Estimated by a model fitted to DFT

We ran estimated HSE06 on an interstitial N atom and a vacant O site side by side in monoclinic HfO2 [P21/c] and found that its binding energy associated with v_O(+2) + N_i(-3) → v_O–N_i(-1) is 3.81 eV.
We ran ML-predicted HSE06 on Sb at a site normally held by Ge in the first coordination shell of interstitial C in rutile GeO2 and found that its complex binding energy, Sb_Ge(+1) + C_i(+4) → Sb_Ge–C_i(+5) is -1.84 eV.
We ran surrogate HSE06 on Al on Mo's site next to W on Mo's site in 2H-MoS2 [P63/mmc] and found that its binding energy (positive if they attract) (between neutral defects) is -0.12 eV.
When the B_Si-Mn_C pair in 4H-SiC is calculated with estimated HSE06, the binding energy for all-neutral constituents is 3.41 eV.
When the nearest-neighbour pair of the V_Hf defect and Na at a site normally held by Si in HfSiO4 [I41/amd] is calculated with estimated HSE06, the association energy for Na_Si(0) + v_Hf(0) → Na_Si–v_Hf(0) is 3.32 eV.
We ran ML-predicted HSE06 on a single Sb atom replacing Si immediately neighbouring one Ti atom in place of a host Si atom in diamond cubic Si [Fd-3m] and found that its binding energy (positive if they attract) (Fermi level at the conduction band's bottom) is 0.18 eV.
When Ti substituting for B with substitutional Zn on the B site as its nearest neighbour in BN [F-43m] is calculated with estimated HSE06, the energy gain upon Ti_B(0) + Zn_B(-1) → Ti_B–Zn_B(-1) is 0.19 eV.
We ran ML-estimated HSE06 on the La-on-Si substitution immediately neighbouring a vacant N site in beta-Si3N4 and found that its energy lowering upon pairing, La_Si(-1) + v_N(0) → La_Si–v_N(-1) is 2.74 eV.
We ran estimated HSE06 on a complex of aluminum replacing an indium atom and calcium substituting for indium in bixbyite In2O3 [Ia-3] and found that its pair binding energy (Al_In(0) + Ca_In(0) → Al_In–Ca_In(0)) is 0.44 eV.
We ran estimated HSE06 on Se on the O sublattice and Li occupying one Zr site on neighbouring sites in zircon, ZrSiO4 and found that its binding energy (attraction positive) for Li_Zr(-1) + Se_O(+2) → Li_Zr–Se_O(+1) is 3.96 eV.
We ran estimated HSE06 on the V_Ge-Co_i complex in germanium and found that its binding energy with the Fermi level at mid-gap is 1.48 eV.
We ran estimated HSE06 on Li at a Sc site beside Hf replacing a Sc atom in bixbyite Sc2O3 and found that its charge-conserving binding energy for Hf_Sc(+1) + Li_Sc(-2) → Hf_Sc–Li_Sc(-1) is 0.69 eV.
When the nearest-neighbour configuration of the Zr_Sn substitutional defect and the C-on-O substitution in rutile SnO2 is calculated with estimated HSE06, the binding energy (positive if they attract) (between neutral defects) is 0.04 eV.
When a rhenium atom occupying a gallium site next to interstitial hydrogen in zinc-blende GaAs is calculated with surrogate HSE06, the charge-neutral pair binding energy is 1.22 eV.
When a nearest-neighbor pair of a niobium atom occupying an aluminum site and sodium at an aluminum site in α-Al2O3 [R-3c] is calculated with ML-predicted HSE06, the binding energy for Na_Al(-2) + Nb_Al(+2) → Na_Al–Nb_Al(0) is 2.1 eV.
We ran ML-HSE06 on B on the Si sublattice directly beside As on the O sublattice in alpha-quartz SiO2 [P3221] and found that its binding energy (positive if they attract) (As_O(+1) + B_Si(0) → As_O–B_Si(+1)) is 4.01 eV.